Machine-learning estimates (not simulated directly)

* amorphous Hf0.8Nb0.2O2.1 on GaN: ML-r2SCAN with hybrid band edges (remark: a learned potential made the glass; this method failed a lab check) conduction band lineup (insulator measured from the semiconductor) 1.3 eV
* SnRuSe(1 1 0) slab (space group Pmn21, no. 31): ML-r2SCAN+rVV10 E_vac − E_VBM 4.7 eV